Machine-learning estimates for possibly hypothetical materials:

With ML-DFT (r2SCAN), we obtain for Mg2ZnUO6 (space group R3) a maximum e_31,f of a clamped film of 1.14 C/m².

With ML-DFT (r2SCAN), we obtain for CuBe2GaSe4 (space group I-42m) a maximum e_31,f of a clamped film of 0.161 C/m².

With ML-r2SCAN+U and HSE06, we obtain for CrGeSnO6 (space group P4_2nm) a maximum e_31,f of a clamped film of 0.66 C/m².

With ML-DFT (r2SCAN), we obtain for Pb2SnOF6 (space group Cc) a maximum e_31,f of a clamped film of 0.63 C/m².

Calculations on Bi12NiO20 (space group I23) with ML-r2SCAN+U and HSE06 yield a maximum e_31,f of a clamped film of 2.16 C/m².

With ML-DFT (r2SCAN), we obtain for MgZrGe3O9 (space group P-6c2) a maximum e_31,f of a clamped film of 0.071 C/m².

Calculations on NaSr15CaGe3Sb7 (space group P-62m) with ML-r2SCAN+rVV10 and r2SCAN yield a maximum e_31,f of a clamped film of 0.211 C/m².

Calculations on RbOH (space group Cmc2_1) with ML-DFT (r2SCAN) yield a maximum e_31,f of a clamped film of 0.194 C/m².

With ML-r2SCAN+U and HSE06, we obtain for Ba(VO)2(PO4)2 (space group Fdd2) a maximum e_31,f of a clamped film of 0.42 C/m².

With ML-r2SCAN+rVV10 and r2SCAN, we obtain for ordered AgIn0.5Al0.5O2 (space group I-4) a maximum e_31,f of a clamped film of 0.79 C/m².

Calculations on Cd2Re3O8 (space group P6_3mc) with ML-r2SCAN+U and HSE06 yield a maximum e_31,f of a clamped film of 0.334 C/m².

Calculations on InSbTe (space group Cm) with ML-r2SCAN+rVV10 and r2SCAN yield a maximum e_31,f of a clamped film of 0.243 C/m².

With ML-DFT (r2SCAN), we obtain for MnGa6Ag4Se9S3 (space group C2) a maximum e_31,f of a clamped film of 0.181 C/m².

Calculations on AgBTe2 (space group Pmn2_1) with ML-r2SCAN+rVV10 and r2SCAN yield a maximum e_31,f of a clamped film of 0.227 C/m².

With ML-r2SCAN+rVV10 and r2SCAN, we obtain for Mg3CdS4 (space group P-43m) a maximum e_31,f of a clamped film of 0.327 C/m².

With ML-r2SCAN+U and HSE06, we obtain for MgSc2Mn7O14 (space group Pmm2) a maximum e_31,f of a clamped film of 0.167 C/m².